Estimates from a network trained on simulations for materials that may not exist (not simulated directly).

| formula | space group | case | theory | remark | ΔE_f(q = -1) with the Fermi energy at the VBM [eV] |
|---|---|---|---|---|---|
| Cu2CdSiTeSe3 | Cm | Cd-site Li (Li_Cd), at the allowed chemical potentials that minimize its formation energy | ML-r2SCAN with HSE06 band edges | further charges may be stable | 0.67 |
| LaCuTeS | P2_1/c | Cu vacancy (V_Cu), at the allowed chemical potentials that minimize its formation energy | ML-r2SCAN with HSE06 band edges | further charges may be stable | 0.59 |
| PdP2 | C2/c | C on P's site, in the growth that favours it most | ML-r2SCAN with HSE06 band edges | further charges may be stable | 3.05 |
| PdGeS3 | C2/m | Ge-site Al (Al_Ge), at the allowed chemical potentials that minimize its formation energy | ML-r2SCAN+rVV10 with HSE06 band edges | further charges may be stable | 1.72 |
| scheelite-type ZrGeO4 | - | O-site Re (Re_O), at the allowed chemical potentials that minimize its formation energy | ML-r2SCAN with HSE06 band edges | further charges may be stable | 9.16 |
| AlTaO4 | C2/m | Ta-site Co (Co_Ta), at the allowed chemical potentials that minimize its formation energy | ML-r2SCAN with HSE06 band edges | further charges may be stable | 5.09 |
| MgZn2AlSe4 | I-4 | Zn vacancy, in the growth that favours it most | ML-r2SCAN+rVV10 with HSE06 band edges | further charges may be stable | 1.47 |
| ZnRh2SiS6 | P4_2/nmc | S-site N (N_S), at the allowed chemical potentials that minimize its formation energy | ML-r2SCAN+rVV10 with HSE06 band edges | further charges may be stable | 3.96 |
| Bi3In4S10 | P-1 | Bi-site Pb (Pb_Bi), at the allowed chemical potentials that minimize its formation energy | ML-r2SCAN with HSE06 band edges | further charges may be stable | 0.97 |
| AgSc(CO3)2 | P6_3/m | Sc vacancy (V_Sc), at the allowed chemical potentials that minimize its formation energy | ML-r2SCAN with HSE06 band edges | further charges may be stable | 5.70 |
| BiCuW2O8 | P-1 | interstitial H atom (H_i), at the allowed chemical potentials that minimize its formation energy | ML-r2SCAN with HSE06 band edges | further charges may be stable | 3.34 |
| Nb2Ni3Se8 | Pbam | Se vacancy (V_Se), at the allowed chemical potentials that minimize its formation energy | ML-r2SCAN with HSE06 band edges | further charges may be stable | 2.38 |
| Na2HgGeSeS3 | Cm | Se vacancy (V_Se), at the allowed chemical potentials that minimize its formation energy | ML-r2SCAN with HSE06 band edges | further charges may be stable | 3.34 |
| Sc4C3 | I-43d | C-site Al (Al_C), at the allowed chemical potentials that minimize its formation energy | ML-r2SCAN with HSE06 band edges | further charges may be stable | 4.77 |
| Ge(SeO3)2 | Pa-3 | O-site Cl (Cl_O), at the allowed chemical potentials that minimize its formation energy | ML-r2SCAN with HSE06 band edges | further charges may be stable | 7.04 |
| CaPaO2N | I4/mcm | C on N's site, in the growth that favours it most | ML-r2SCAN with HSE06 band edges | further charges may be stable | 4.03 |